Machine-learning estimates, not calculations

Task: estimate the ML-HSE06 hybrid DFT result for an In–Hf defect pair (InAl–HfAl) in corundum (Al2O3).
Answer: binding energy (positive if they attract) (Hf_Al(-1) + In_Al(0) → Hf_Al–In_Al(-1)) 1.48 eV

Task: estimate the estimated HSE06 hybrid DFT result for a Na–Mg defect pair (Na_i–Mg_Si) in N2OSi2 (space group Cmc2_1, #36).
Answer: binding energy (positive if they attract) (Mg_Si(-2) + Na_i(-1) → Mg_Si–Na_i(-3)) -0.31 eV